crystal & space group & system & functional & remark & result \\
\hline
Pt (111) bonded to rock salt-structured ZrN (110) & - & - & ML-r²SCAN+rVV10 & this method failed a lab check & separation work 4.19 J m⁻² \\
hexagonal YRu$_{3}$Ti$_{2}$(11$\bar{2}$1) surface & P6/mmm & - & ML-r²SCAN+rVV10 & - & work function 4.06 eV \\
monoclinic KSrHgO$_{2}$ & P2$_{1}$/m & - & ML-r²SCAN+rVV10 & - & K$_{0}$ 39.0 GPa \\
tetragonal Pr$_{7}$BiO$_{8}$I$_{8}$ & P4mm & - & ML-r²SCAN, quasi-harmonic to first order & - & mean linear thermal expansion coefficient at 300 K from r2SCAN 15.7 ppm/K \\
Co (0001) bonded to molybdenum disilicide-structured MoSi$_{2}$ (101) & - & - & ML-r²SCAN+rVV10 & this method failed a lab check & separation work 4.09 J m⁻² \\
Ga3Ta on amorphous Al2O3 with 7 O/nm² between them & - & - & ML-DFT (r2SCAN) & a learned potential made the glass; this method failed a lab check & effective metal work function 4.68 eV \\
Ni2Ge on CdZnTe2(110) & - & - & ML-DFT (r2SCAN) & - & interface energy 1.12 J m⁻² \\
GeO & P4/nmm & (001) surface & ML-DFT (r2SCAN) & - & ionization potential 4.61 eV \\
LaPb$_{3}$ contact on GaN (0001) & - & - & ML-DFT (r2SCAN) & - & interface energy 0.84 J m⁻² \\
monoclinic Hf$_{2}$Ni$_{3}$Cu$_{4}$ & C2/m & - & ML-DFT (r2SCAN) & - & heat of formation -0.26 eV atom⁻¹ \\
tetragonal Mo$_{5}$Mn$_{3}$(112) surface & I4/mcm & - & ML-DFT (r2SCAN) & - & work function 4.06 eV \\
TiN (001) bonded to B-terminated aluminium diboride-structured ScB$_{2}$ (11$\bar{2}$1) & - & - & ML-r²SCAN+rVV10 & this method failed a lab check & separation work 2.36 J m⁻² \\